Estimates, from a fitted model

For each compound: ML-estimated Debye temperature [K]; ML-estimated elastic modulus [gigapascals]; ML-estimated temperature of fusion [K]; ML-estimated thermal conductivity [W/(cm K)]; ML-estimated bulk modulus [GPa]
Li₀.₂₇Ag₀.₀₃TaS₂: 250 97 1682 0.026 81
KScS₂O₈: 380 56 1194 0.030 29.6
Ni₀.₄₉Au₀.₅₁: 240 135 1363 0.80 176
Pb₀.₇₂Sn₀.₂₈Te: 180 61 1131 0.018 40.7
RuS₂O₈: 330 55 751 0.048 28.5
SrAl₉Pt₂: 370 139 1541 0.31 94
Sr₈LiAlGe₅: 250 57 1396 0.008 38.2
SrGa₀.₇GeAl₀.₃: 270 84 1261 0.11 50
Ba₀.₈₉Pd₀.₁₆Ir₃.₈₄P₁₂: 390 221 1805 0.073 162
YSc₂Si₂: 450 157 2102 0.08 86
Hf₀.₈₃Ta₀.₁₇: 190 126 2156 0.19 108
Nd3Mn2B2O3: 390 173 1915 0.032 130
RbNaN2O6: 260 26.3 607 0.014 21.1
Pb₀.₉Ba₀.₁F₂: 210 56 1043 0.008 56
YNbPt: 230 122 1970 0.13 143
P₃Ag₄: 220 65 950 0.039 69
Cu₃Os₄NO₁₂: 400 199 1373 0.045 214
Ag₃Zr: 250 111 1377 0.46 109
Na₃GeTe₃: 170 25.1 836 0.0072 18.9
Mn₃.₅₆Sn₀.₄₄: 370 154 1435 0.054 95
TiGaAu: 320 158 1491 0.072 134
InPd₂As₂: 220 88 1068 0.22 98
GeIn₂: 160 36.3 440 0.27 48.0
LaIr₂As₂: 260 163 1886 0.10 151
Na₂Nd₃CuH₉O₁₁: 390 79 1011 0.018 62
VGd3Ru1.8Ni0.2 [P4/mmm]: 220 82 1311 0.08 81
Ca3Ge4Pt4: 250 107 1491 0.13 109
Zr2.92Hf0.08Sb: 220 132 1974 0.060 103
TiSiNb2 [Im-3m]: 450 259 2358 0.20 175
YSb(TeO4)2: 340 101 1296 0.016 66
cubic Co₂O₃ [Im3̄m]: 580 261 1763 0.16 222
tetragonal MgTi₂HgAs₄ [I4̄]: 230 59 1182 0.025 64